1. Fm-3m Ag(111) on P-6m2 GaSe(0001): ML-r2SCAN+rVV10 (remark: this method failed a lab check) work of separation per unit area 0.53 J/m²
2. CaCo2F6 [Ccce]: ML-r2SCAN+U B0 90 GPa
3. a-SiN0.333 (2.895 g/cm3): ML-r2SCAN+rVV10 (remark: a learned potential made the glass) energy of formation -0.19 eV per atom
4. C17H19NSr2 [P2_1]: ML-r2SCAN+rVV10 mh 7.6 m_e
5. Cd0.5Mg0.5Te/Hg0.5Zn0.0625Cd0.4375Te interface, pseudomorphic on CdTe(001): ML-HSE06+SOC (remark: this method failed a lab check) conduction band discontinuity ΔEc (positive if higher in Hg0.5Zn0.0625Cd0.4375Te) -1.05 eV
6. TlPt2Se3 [P-3m1], interstitial H: ML-r2SCAN with HSE06 band edges (remark: further charges may be stable) transition level ε(+1/0) measured from the VBM 0.63 eV
7. amorphous Hf51Al38Ba11 oxide: ML-r2SCAN with HSE06's shift (remark: a learned potential made the glass; this method failed a lab check) predicted band gap energy by the Tauc method 5.68 eV
8. ZnCoSn2S4 [Pmmn], (001) surface: an ML model of the study of adsorption in HSE06 (starting from r2SCAN+rVV10's structures) adsorption energy E_ads of S at the HSE06 level 0.70 eV
9. Y2RhC2 [I4/mmm], (211) surface: ML-r²SCAN work function Φ 2.94 eV
10. HfSc3Al4Ge4 [Pnma], interstitial Ge (Ge(i)) diffusion, path: the easiest: ML-r2SCAN on a learned potential's paths barrier height for migration 0.57 eV
11. Y3SiCo(11-20) [P6_3/mmc]: ML-r²SCAN work function Φ 2.88 eV
12. LiCaV3MoO12 [C2/m]: ML-r2SCAN+rVV10 formation enthalpy -2.59 eV per atom